Surrogate-model predictions

formula  symmetry  case  functional  remark  result
zinc-blende GaAs  -  extra, interstitial K atom beside a Cu atom at an interstitial site  ML-predicted HSE06  -  binding energy (positive if they attract) (Cu_i(+1) + K_i(+1) → Cu_i–K_i(+2)) -0.12 eV
zinc-blende SiGe  F-43m  N_i interstitial paired with a Ni_i interstitial, an ordered alloy  ML-estimated HSE06  -  binding energy of the complex formed via N_i(0) + Ni_i(0) → N_i–Ni_i(0) 0.67 eV
diamond  -  interstitial As atom carrying total charge 0  surrogate r2SCAN  -  rate-limiting migration barrier 4.03 eV
tungstenite (WS2)  P63/mmc  Ti at a site normally held by W directly beside a single C atom replacing W  ML-predicted HSE06  shallow levels aren't counted  location of ε(0/-1) above the valence band edge 0.04 eV
θ-Al2O3  -  interstitially diffusing Mg with charge 0  surrogate HSE06  -  diffusion barrier 0.58 eV
zinc-blende GaP  F-43m  Sb_Ga-P_i pair  ML-predicted HSE06  shallow levels aren't counted  +3/+2 charge-state transition energy above the VBM 0.07 eV
4H-SiC  -  complex of Re in place of one Si atom and a C interstitial  estimated HSE06  shallow levels aren't counted  position of the +1/0 level above the VBM 1.5 eV
monoclinic HfO2  P21/c  nearest-neighbor pair of phosphorus on the hafnium site and a beryllium atom occupying a hafnium site  ML-HSE06  shallow levels aren't counted  transition level below conduction band (+1/-1) 4.32 eV
AlAs  -  Sb in interstitial configuration in charge state +3, zinc-blende  surrogate HSE06  -  migration barrier 1.71 eV
baddeleyite (ZrO2)  -  interstitial Co next to interstitial Na  surrogate HSE06  -  binding energy (positive if they attract) (Co_i(0) + Na_i(+1) → Co_i–Na_i(+1)) 0.15 eV
Y3Al5O12  Ia-3d  Cl_O bound to a nearest-neighbour O vacancy in the +1 charge state, garnet  ML-HSE06  -  migration barrier 3.66 eV
zinc-blende CdTe  F-43m  single Fe atom replacing Cd and C occupying one Te site side by side  estimated HSE06  shallow levels aren't counted  transition level above valence band (-1/-2) 0.81 eV
GeO2  P42/mnm  mobile interstitial Nb in charge state +3, rutile  estimated r2SCAN  -  migration barrier 2.1 eV
bulk hexagonal BN  -  Sr on B's site next to a vacancy of B  ML-predicted HSE06  -  equilibrium binding energy at the conduction band's bottom 0.63 eV
cuprite Cu2O  -  Sn on Cu's site next to Sn on Cu's site  ML-HSE06  -  binding energy (positive if they attract) (Fermi level at the conduction band's bottom) 0.15 eV
orthorhombic Si2N2O  -  +2 state of the interstitial Sr atom  ML-estimated HSE06  -  migration barrier 1.11 eV
beta-Si3N4  P63/m  one I atom in place of a host N atom and O at a site normally held by N side by side  estimated HSE06  -  binding energy at E_F = the valence band's top -0.84 eV
Hf0.5Zr0.5O2 in hafnia's polar orthorhombic form, with Hf and Zr in alternate (001) planes  -  Y_Hf-O_i pair  surrogate HSE06  -  equilibrium binding energy at the conduction band's bottom 0.11 eV
bixbyite In2O3  -  complex of Be replacing an In atom and Te replacing an O atom  ML-estimated HSE06  -  association energy for Be_In(+1) + Te_O(+2) → Be_In–Te_O(+3) 3.44 eV
zinc-blende BAs  -  first-neighbour pair formed by Sb on the B sublattice and substitutional Mg on the B site  estimated HSE06  shallow levels aren't counted  transition level above valence band (+1/0) 1.44 eV
zinc-blende GaSb  F-43m  In_Ga-H_i complex  estimated HSE06  shallow levels aren't counted  ε(+1/-1) referenced to the valence band edge 0.48 eV
Si  Fd-3m  Sr migration by the interstitial mechanism, diamond-cubic, charge +2  ML-estimated r2SCAN  -  energy barrier for diffusion (excluding formation) 1.6 eV
hexagonal GaN  -  Sn on Ga's site next to interstitial N  ML-HSE06  -  energy released by the reaction Sn_Ga(+1) + N_i(-1) → Sn_Ga–N_i(0) 0.68 eV
InP  F-43m  migration of interstitial Mo, zinc-blende, charge +3  ML-HSE06  -  diffusion barrier 1.75 eV